| Crystal | Space group | Method | Electrical resistivity at 300 K [μΩ·cm] |
|---|---|---|---|
| CuMg₂B₃ | P3̄m1 | ML-r²SCAN | 11.1 |